Surrogate-model predictions (not first-principles results):

tetragonal Ag2BeGeS4 (I-4, no. 82), point defect Al_{Ge}, under the most favorable growth conditions for the defect / ML-r2SCAN with HSE06 band edges (remark: further charges may be stable) / E_f(q = -1, E_F = E_VBM): 1.32 eV
tetragonal strontium orthostannate (I4/mmm, no. 139), point defect Zn_{Sr}, under the most favorable growth conditions for the defect / ML-r2SCAN with HSE06 band edges (remark: further charges may be stable) / E_f(q = -1, E_F = E_VBM): 5.92 eV
AcTbO₃ (Pnma), Ge substitutional on Tb, in the growth limit that most favours this defect / ML-r2SCAN with HSE06 band edges (remark: further charges may be stable) / E_f(q = -1, E_F = E_VBM): 5.08 eV
Ca3Be12Zn4HgTe16Se4 (Imm2), Li on Hg's site, in the growth that favours it most / ML-r2SCAN+rVV10 with HSE06 band edges (remark: further charges may be stable) / E_f(q = -1, E_F = E_VBM): 0.69 eV
CdS (F-43m), Cd vacancy, in the growth that favours it most / ML-r2SCAN+rVV10 with HSE06 band edges (remark: further charges may be stable) / E_f(q = -1, E_F = E_VBM): 3.39 eV
tetragonal lanthanum vanadate (I41/amd, no. 141), point defect H_{i}, under the most favorable growth conditions for the defect / ML-r2SCAN with HSE06 band edges (remark: further charges may be stable) / E_f(q = -1, E_F = E_VBM): 6.12 eV
monoclinic Ba2MgO3 (C2/c, no. 15), point defect F_{O}, under the most favorable growth conditions for the defect / ML-r2SCAN with HSE06 band edges (remark: further charges may be stable) / E_f(q = -1, E_F = E_VBM): 6.20 eV
orthorhombic ZnSnAsP (I212121, no. 24), point defect Tm_{Zn}, under the most favorable growth conditions for the defect / ML-r2SCAN with HSE06 band edges (remark: further charges may be stable) / E_f(q = -1, E_F = E_VBM): 4.15 eV
orthorhombic strontium trisulfide (Aea2, no. 41), point defect Cl_{S}, under the most favorable growth conditions for the defect / ML-r2SCAN+rVV10 with HSE06 band edges (remark: further charges may be stable) / E_f(q = -1, E_F = E_VBM): 1.53 eV
rhombohedral HgInPTe (R3m, no. 160), point defect Li_{Hg}, under the most favorable growth conditions for the defect / ML-r2SCAN+rVV10 with HSE06 band edges (remark: further charges may be stable) / E_f(q = -1, E_F = E_VBM): 0.91 eV
tetragonal KZn2GaSe4 (I-42m, no. 121), point defect V_{K}, under the most favorable growth conditions for the defect / ML-r2SCAN with HSE06 band edges (remark: further charges may be stable) / E_f(q = -1, E_F = E_VBM): 1.33 eV
monoclinic calcium pyrovanadate (C2/m, no. 12), point defect Ni_{V}, under the most favorable growth conditions for the defect / ML-r2SCAN with HSE06 band edges (remark: further charges may be stable) / E_f(q = -1, E_F = E_VBM): 6.07 eV
CuSi2P3 (Cc), C on P's site, in the growth that favours it most / ML-r2SCAN with HSE06 band edges (remark: further charges may be stable) / E_f(q = -1, E_F = E_VBM): 1.87 eV
BaZn2(AsO4)2 (P21/c), N on O's site, in the growth that favours it most / ML-r2SCAN with HSE06 band edges (remark: further charges may be stable) / E_f(q = -1, E_F = E_VBM): 6.55 eV
Dy2O3 (P-3m1), Cr on Dy's site, in the growth that favours it most / ML-r2SCAN with HSE06 band edges (remark: further charges may be stable) / E_f(q = -1, E_F = E_VBM): 5.39 eV
rhombohedral Bi2Se2S (R3m, no. 160), point defect N_{S}, under the most favorable growth conditions for the defect / ML-r2SCAN+rVV10 with HSE06 band edges (remark: further charges may be stable) / E_f(q = -1, E_F = E_VBM): 3.58 eV